Approximate values from a learned model for known or invented materials (not calculations).

| Compound | Symmetry | Functional | Result |
|---|---|---|---|
| monoclinic AgAcSrS3 | P21/m, #11 | ML-r2SCAN+rVV10 | distance to the next conduction band 0.6 eV |
| BaMgIn3 | I-4m2 | ML-r²SCAN | bulk over shear modulus 1.5 |
| orthorhombic La5AgMg7 | Imm2, #44 | ML-r²SCAN | lowest plasma frequency 1.7 eV |
| tetragonal UCaF6 | P42/mcm, #132 | ML-r2SCAN+U shifted to the HSE06 gap | refractive index at 589 nm (across c) 1.5 |